These notes report only estimates from a machine-learned model of what the named methods would give, not calculations or measurements. Some random noise has been added.

The pair binding energy for neutral pair from neutral constituents (energy released on pairing) obtained with ML-estimated HSE for the Re–N complex (Re_Si–N_i) in silicon-I is 1.73 eV.
In this work, the binding energy of the complex (neutral defects, isolated defects minus complex) for the Cl_Ge–S_i center in diamond-cubic Ge at the ML-estimated HSE level is 2.0 eV.
In this work, the interstitial binding energy (relative to the existing neutral cluster and a distant neutral interstitial, positive if bound) for the defect in diamond-cubic germanium (Fd$\bar{3}$m, #227) made by adding an interstitial Mn atom to a vacancy with four Si on neighbouring lattice sites at the ML-estimated HSE level is about 3.96 eV.
Next is Al on Si's site next to interstitial Ru in zinc-blende SiGe (F-43m, an ordered alloy), where ML-estimated HSE puts the binding energy (positive if they attract) (between neutral defects) at about 1.6 eV.
